Neural-network predictions for possibly hypothetical materials (not simulated directly):

| compound | symmetry | method | ΔHf [eV/atom] |
|---|---|---|---|
| Y6Ni2Pt intermetallic | Immm | ML-r2SCAN | -0.48 |
| ZrScAg6 intermetallic | P6/mmm | ML-r2SCAN | -0.08 |
| Hf2AlNi9 intermetallic | P4/mmm | ML-r2SCAN | -0.46 |
| lithium zinc aluminum sulfide LiZnAlS3 | Cc | ML-r2SCAN | -1.29 |